Estimated by a model fitted to DFT

Q: What does ML-estimated r2SCAN+rVV10 give for a film of MnPd (001) on ZrW<sub>2</sub> (100)?
A: The work of separation (WoS) is 4.51 J/m².

Task: estimate the ML-estimated r2SCAN+rVV10 result for Ru (0001) deposited on BeO (10−10) (remark: this method failed a lab check: a work of adhesion's change between two substrates).
Answer: interfacial cleavage energy 0.9 J/m²

Task: estimate the ML-estimated r2SCAN+rVV10 result for Sn(100) on C(110) (diamond structure) (remark: this method failed its lab check).
Answer: interfacial cleavage energy 2.33 J/m²

Task: estimate the ML-estimated r2SCAN+rVV10 result for P63/mmc Hf2S(10-12) on I41md NbP(001).
Answer: work of separation (WoS) 4.52 J/m²

Task: estimate the ML-estimated r2SCAN+rVV10 result for a film of NaYS<sub>2</sub> (10-14) on LaScO<sub>3</sub> (001).
Answer: work of separation (WoS) 1 J/m²

Task: estimate the ML-estimated r2SCAN+rVV10 result for a film of Pt<sub>2</sub>Si<sub>3</sub> (0001) on Ni<sub>3</sub>Si (110).
Answer: work of separation (WoS) 4.31 J/m²

Q: What does ML-estimated r2SCAN+rVV10 give for a film of LuN (100) on TaON (100)?
A: The work of separation (WoS) is 1.45 J/m².

Q: What does ML-estimated r2SCAN+rVV10 give for a film of SrPd<sub>5</sub> (10-10) on NiGe (011)?
A: The work of separation (WoS) is 3.59 J/m².

Task: estimate the ML-estimated r2SCAN+rVV10 result for P-3m1 Mg3Sb2(0001) on F-43m GaAs(110).
Answer: work of separation (WoS) 0.79 J/m²

Q: What does ML-estimated r2SCAN+rVV10 give for P42/mnm SnO2(100) on Cmcm InI(001)?
A: The work of separation (WoS) is 0.57 J/m².

Q: What does ML-estimated r2SCAN+rVV10 give for a film of SrAg<sub>5</sub> (0001) on ThN (111)?
A: The work of separation (WoS) is 2.41 J/m².

Q: What does ML-estimated r2SCAN+rVV10 give for Cmcm ScSi(010) on I4/mcm W2B(211)?
A: The work of separation (WoS) is 3.34 J/m².

Task: estimate the ML-estimated r2SCAN+rVV10 result for a film of Ni<sub>3</sub>N (0001) on Na<sub>2</sub>HgO<sub>2</sub> (001) (remark: this method failed a lab check: work of separation).
Answer: work of separation (WoS) 0.74 J/m²

Q: What does ML-estimated r2SCAN+rVV10 give for a film of La<sub>2</sub>BiO<sub>2</sub> (103) on RbN<sub>3</sub> (101) (remark: this method failed a lab check: work of separation)?
A: The work of separation (WoS) is 0.71 J/m².

Task: estimate the ML-estimated r2SCAN+rVV10 result for CuZn (110) deposited on SrVO<sub>3</sub> (110) (remark: this method has passed no lab check, and failed one on pairs that react).
Answer: interfacial cleavage energy 0.91 J/m²

Task: estimate the ML-estimated r2SCAN+rVV10 result for P6/mmm ScB2(0001) on Pnma Cr3C2(101).
Answer: work of separation (WoS) 5.3 J/m²

Task: estimate the ML-estimated r2SCAN+rVV10 result for a film of Pd<sub>4</sub>Se (110) on Hf (0001).
Answer: work of separation (WoS) 5.19 J/m²

Q: What does ML-estimated r2SCAN+rVV10 give for Im-3m Li(100) on Im-3m Ir3Ge7(110)?
A: The work of separation (WoS) is 2.37 J/m².

Q: What does ML-estimated r2SCAN+rVV10 give for Na (110) deposited on Si-terminated Mo<sub>5</sub>Si<sub>3</sub> (110) (remark: this method has passed no lab check, and failed one on pairs that react)?
A: The interfacial cleavage energy is 1.31 J/m².

Q: What does ML-estimated r2SCAN+rVV10 give for a film of Nb<sub>3</sub>Sn (110) on BiAlO<sub>3</sub> (11-20) (remark: this method failed a lab check: work of separation)?
A: The work of separation (WoS) is 3.93 J/m².

Task: estimate the ML-estimated r2SCAN+rVV10 result for a film of Ti<sub>2</sub>O<sub>3</sub> (0001) on NdZn (111).
Answer: work of separation (WoS) 2.83 J/m²

Task: estimate the ML-estimated r2SCAN+rVV10 result for a film of LuIr<sub>2</sub> (100) on hexagonal GaN (10-10) (remark: this method failed a lab check: work of separation).
Answer: work of separation (WoS) 3.04 J/m²

Q: What does ML-estimated r2SCAN+rVV10 give for a film of PdSb<sub>2</sub> (110) on CuGaS<sub>2</sub> (110) (remark: this method failed a lab check: work of separation)?
A: The work of separation (WoS) is 1.01 J/m².

Task: estimate the ML-estimated r2SCAN+rVV10 result for a film of hexagonal C (0001) on TiW (110) [bcc (110)].
Answer: work of separation (WoS) 1.45 J/m²